# Machine-learning estimates (not calculations)

Mg6Sc8Ga4Co (No. 21)
functional: ML-r2SCAN meta-GGA
predicted band gap: 0.00 eV

NdYSb2O8 (No. 82)
functional: ML-r2SCAN meta-GGA
hole effective mass: 5.6 mₑ

Ba3Bi3Sb2AsPt3 (No. 63)
functional: ML-r2SCAN+rVV10
incompressibility: 65 GPa

a-Dy0.7Si0.3O1.65 on top of 4H-SiC
functional: ML-r2SCAN with hybrid band edges
remark: a learned potential made the glass; this method failed a lab check; 4f levels left out
band offset CBM(Dy0.7Si0.3O1.65) − CBM(4H-SiC): 1.00 eV

amorphous Na62Si38 oxide
functional: ML-r2SCAN with HSE06's shift
remark: a learned potential made the glass; this method failed a lab check
predicted Tauc optical gap: 4.88 eV

LaLuMg2 (No. 113)
functional: ML-r2SCAN meta-GGA
E_form: -0.07 eV/atom

hexagonal MoS2(0001) deposited on rhombohedral Sr2NI(11-20), lattice match 2
functional: ML-r2SCAN+rVV10 with HSE06 band edges
band offset VBM(MoS2) − VBM(Sr2NI): -0.50 eV

Mo5GaP2 (No. 140)
functional: ML-r2SCAN meta-GGA
Drude plasma frequency: 4.23 eV